These notes report only estimates from a machine-learned model of what the named methods would give, not calculations or measurements. Some random noise has been added.

For the 1NN complex of Cr on the Ge sublattice with Mn at a site normally held by Ge in Ge, the binding energy (energy released when two neutral defects form a neutral pair) expected from ML-predicted HSE06 is 1.99 eV.
Checked the ML-predicted HSE06 defect binding energy (pair and separate parts all uncharged, positive means bound) for the Bi_Si substitutional defect as a nearest neighbour of interstitial Nb in silicon and got 0.11 eV.
What does ML-predicted HSE06 give for the binding energy (neutral pair relative to its separate neutral parts, positive if bound) of Li at a site normally held by Si and Au at an interstitial site side by side in SiGe (F-43m)? about 3.3 eV.
For a vacant site bordered by three Mg in substitutional positions in Si (Fd-3m) with a single Cl interstitial attached, the ML-predicted HSE06 interstitial detachment energy (cost of moving the added interstitial far from the cluster, all species neutral) is 4.55 eV.
The ML-predicted HSE06 number for the defect-pair binding energy (all species neutral, positive for attraction) of Mn on a host lattice site adjacent to Re occupying one Si site in Si is 1.67 eV.
The ML-predicted HSE06 result for the binding energy (cost of moving the two defects far apart, all species neutral) of As at a site normally held by Si next to interstitial Ni in silicon is 0.1 eV.
ML-predicted HSE06 | a defect pair in SiGe, ordered as zinc blende (the real alloy is random) with the Sc_i defect next to one O atom in place of a host Ge atom | neutral binding energy (referenced to the two isolated neutral defects, positive if pairing is favoured) | about 2.36 eV
Method: ML-predicted HSE06; property: pairwise binding energy; structure: one La atom in place of a host Ge atom paired with Pt on the Ge sublattice at nearest-neighbour distance in SiGe, ordered as zinc blende (the real alloy is random) (remark: all defects neutral); value: about 1.0 eV.
The ML-predicted HSE06 interstitial trapping energy for an interstitial F atom bound to a cluster of one In substituted next to a vacancy in silicon (remark: all defects neutral) is about 2.37 eV.
For reference, the ML-predicted HSE06 pair binding energy (neutral charge states, negative if unbound) for a single B interstitial and one Mg atom in place of a host Si atom side by side in silicon is 3.98 eV.
